Surrogate-model predictions

According to estimated r2SCAN+rVV10, 3C-Ag(111) on a rhombohedral CaPtF6(01-12) substrate (remark: this method failed a lab check: work of separation) has a work of interfacial separation of 0.76 J m⁻². According to estimated r2SCAN+rVV10, Fm-3m ScB12(110) on P4/nmm ZrS(001) has a work of interfacial separation of 1.73 J m⁻². At the estimated r2SCAN+rVV10 level, hexagonal Pd2Ge(10-10) on a tetragonal Cs2HgO2(001) substrate (remark: this method failed a lab check: work of separation) shows a work of interfacial separation of 0.51 J m⁻². According to estimated r2SCAN+rVV10, cubic InP(110) on an orthorhombic Sr2SnS4(010) substrate has a work of interfacial separation of 0.78 J m⁻². At the estimated r2SCAN+rVV10 level, hexagonal Dy(10-10) on a hexagonal Ru7B3(10-10) substrate shows a work of interfacial separation of 4.4 J m⁻². At the estimated r2SCAN+rVV10 level, tetragonal MnIr(110) on a cubic ScPt(111) substrate shows a work of interfacial separation of 3.72 J m⁻². According to estimated r2SCAN+rVV10, P6/mmm LaZn5(10-10) on P6/mmm NbAu2(11-20) has a work of interfacial separation of 3.06 J m⁻². At the estimated r2SCAN+rVV10 level, P63/mcm Sc5Si3(0001) on Fm-3m SnTe(111) (remark: this method failed a lab check: work of separation) shows a work of interfacial separation of 2.09 J m⁻².